Ni$_{3}$Rb$_{2}$Se$_{4}$ (Fddd) by ML-r²SCAN+rVV10 and r²SCAN → hole polaron binding energy 21.8 meV
K8Dy3InSe10 (R-3m) by ML-r²SCAN+rVV10 and r²SCAN → hole polaron binding energy 76 meV
NbCa$_{3}$As$_{3}$Te (Pnma) by ML-r²SCAN+rVV10 and r²SCAN → hole polaron binding energy 24.6 meV
CuLaSrSe$_{2}$S (Cmcm) by ML-r²SCAN+rVV10 and r²SCAN → hole polaron binding energy 53 meV
TiTeO$_{5}$ (C2/c) by ML-r2SCAN → hole polaron binding energy 271 meV
ZnBe$_{3}$Se$_{4}$ (Pm) by ML-r²SCAN+rVV10 and r²SCAN → hole polaron binding energy 36 meV
CuCa$_{2}$Rb$_{3}$K$_{5}$Br$_{13}$ (R-3m) by ML-r²SCAN+rVV10 and r²SCAN → hole polaron binding energy 206 meV
Cd2HfZrO6 (P-1) by ML-r2SCAN → hole polaron binding energy 267 meV
Zn$_{3}$Cu$_{2}$S$_{4}$ (P-4m2) by ML-r²SCAN+rVV10 and r²SCAN → hole polaron binding energy 32 meV
Cu$_{2}$Na$_{7}$Si$_{5}$Te$_{3}$S$_{12}$ (Cm) by ML-r2SCAN → hole polaron binding energy 86 meV
RhSbO (Cm) by ML-r2SCAN → hole polaron binding energy 19.6 meV
La$_{2}$SrSb$_{2}$O$_{7}$ (R32) by ML-r2SCAN → hole polaron binding energy 183 meV
C$_{8}$H$_{26}$O$_{4}$Pt$_{2}$ (P-1) by ML-r²SCAN+rVV10 and r²SCAN → hole polaron binding energy 158 meV
Tl$_{2}$CN$_{2}$ (P-1) by ML-r2SCAN → hole polaron binding energy 64 meV
ScAgSeS (C2/m) by ML-r2SCAN → hole polaron binding energy 30 meV
Dy$_{3}$AsO$_{3}$ (C2/m) by ML-r2SCAN → hole polaron binding energy 81 meV